Calculated results with some random noise added

Al2O3 in R-3c, As migration by the interstitial mechanism, corundum, charge +5 by approximate HSE06 (remark: r2SCAN's barrier changed by +0.56 eV from the smaller supercell to the larger, so it may not be converged in the cell's size) => migration energy (in all three dimensions) 3.75 eV
CdTe in F-43m, Ag on interstitial sites in the +1 charge state, zinc-blende by approximate HSE06 => migration energy (in all three dimensions) 0.07 eV
BAs, -2 state of substitutional Sn on the B sublattice diffusing with a B vacancy, zinc-blende by approximate r2SCAN (remark: The r2SCAN search in 216 sites also met a path whose top is at only about 3.6 eV) => hopping barrier for long-range diffusion (in all three dimensions) 4.07 eV
tetragonal SnO, vanadium interstitial migration, 3+ charge state by approximate r²SCAN (remark: The search reached its limit of time before it had tried every likely hop, so a lower path is likelier than usual; r2SCAN's barrier changed by +0.93 eV from the smaller supercell to the larger, so it may not be converged in the cell's size; The lowest form's or the saddle's largest moves, in the smaller cell and then in HSE06, add up to over 0.8 Å, so HSE06's value is less sure) => energy barrier for migration within the (0 0 1) plane 1.77 eV